Surrogate-model predictions

compound	method	remark	result
cubic SrPd2(100) deposited on orthorhombic AlInN2(100) [wurtzite (11-20)]	ML-predicted r2SCAN+rVV10	this method failed a lab check: work of separation	work of separation per unit area 2.16 J m-2
trigonal Ge2As2Te5(0001) deposited on tetragonal Sr4P2O(001)	ML-predicted r2SCAN+rVV10	-	work of separation per unit area 0.62 J m-2
tetragonal W5Si3(110) deposited on tetragonal MoO2(101)	ML-predicted r2SCAN+rVV10	-	work of separation per unit area 2.95 J m-2
tetragonal CoPt(100) deposited on anti-Ruddlesden–Popper Ca4Bi2O(001)	ML-predicted r2SCAN+rVV10	this method failed a lab check: work of separation	work of separation per unit area 1.87 J m-2
Cu(111)/Mg-ended MgB2(0001) (aluminium diboride structure)	ML-predicted r2SCAN+rVV10	this method has passed no lab check, and failed one on pairs that react	interface separation energy 2.82 J m-2
trigonal CaI2(0001) deposited on cubic Na2S(111)	ML-predicted r2SCAN+rVV10	-	work of separation per unit area 0.19 J m-2
Im-3m Mo(110) on Pm-3m Sc3InN(100)	ML-predicted r2SCAN+rVV10	-	work of separation per unit area 3.46 J m-2
Imma Zn2SnO4(001) [spinel (100)] on Fdd2 Ba3P4(110)	ML-predicted r2SCAN+rVV10	-	work of separation per unit area 1.41 J m-2
monoclinic CoGe(110) deposited on hexagonal NbSe2(0001)	ML-predicted r2SCAN+rVV10	-	work of separation per unit area 1.31 J m-2
hexagonal WC(10-10) deposited on tetragonal BaHfN2(001)	ML-predicted r2SCAN+rVV10	this method failed a lab check: work of separation	work of separation per unit area 1.3 J m-2
rhombohedral GaBO3(10-11) deposited on hexagonal BaNiO3(11-20)	ML-predicted r2SCAN+rVV10	-	work of separation per unit area 1.12 J m-2
Fm-3m Ir2P(111) on Fm-3m Al(110)	ML-predicted r2SCAN+rVV10	-	work of separation per unit area 3.9 J m-2